Estimated by a model fitted to DFT

ML-r2SCAN+rVV10 gives a film of chromium tetraboride (100) on trigonal germanium dioxide (10-10) (remark: this method failed a lab check: work of separation) a work of separation W_sep of 3.3 J m-2.

ML-r2SCAN+rVV10 gives a film of SrGa2Te4(110) on KYS2(0001) a work of separation W_sep of 0.38 J m-2.

ML-r2SCAN+rVV10 gives a film of diyttrium carbide (0001) on zirconium trisulfide (001) (remark: this method failed a lab check: work of separation) a work of separation W_sep of 2.86 J m-2.

ML-r2SCAN+rVV10 gives a film of manganese dioxide (100) on manganese titanate (0001) a work of separation W_sep of 0.94 J m-2.

ML-r2SCAN+rVV10 predicts that a film of YbHg(110) on bismuth stannate (110) (remark: this method failed a lab check: work of separation) has a work of separation W_sep of 2.36 J m-2.

ML-r2SCAN+rVV10 predicts that a film of 4H silicon carbide (10-10) on barium calcium tungstate (101) has a work of separation W_sep of 2.2 J m-2.

ML-r2SCAN+rVV10 predicts that P63/mmc Pt2Si3(0001) on Fm-3m Rh2P(111) has a work of separation W_sep of 3.57 J m-2.

ML-r2SCAN+rVV10 gives Pm-3m FeNi3(111) on Pm-3m YZn(111) a work of separation W_sep of 3.35 J m-2.

ML-r2SCAN+rVV10 gives a film of TbHg(111) on sodium iodide (110) (remark: this method failed a lab check: work of separation) a work of separation W_sep of 0.67 J m-2.

ML-r2SCAN+rVV10 predicts that Im-3m V(100) on P63/mmc Hf(10-11) has a work of separation W_sep of 4.11 J m-2.

ML-r2SCAN+rVV10 predicts that a film of zirconium monogermanide (001) on niobium triselenide (10-1) has a work of separation W_sep of 0.8 J m-2.

ML-r2SCAN+rVV10 predicts that a film of yttrium iodide (0001) on calcium molybdate (112) has a work of separation W_sep of 0.25 J m-2.

ML-r2SCAN+rVV10 gives P4/mmm BaNb4O6(100) on Pm-3m BaSnO3(100) (remark: this method failed a lab check: work of separation) a work of separation W_sep of 3.53 J m-2.

ML-r2SCAN+rVV10 gives a film of lithium(110) on gallium arsenide (110) (remark: this method failed a lab check: work of separation) a work of separation W_sep of 1.58 J m-2.

ML-r2SCAN+rVV10 gives a film of barium bromide (101) on praseodymium oxysulfide (01-11) a work of separation W_sep of 0.45 J m-2.

ML-r2SCAN+rVV10 gives a film of palladium silicide (10-10) on zirconium germanate (112) (remark: this method failed a lab check: work of separation) a work of separation W_sep of 2.06 J m-2.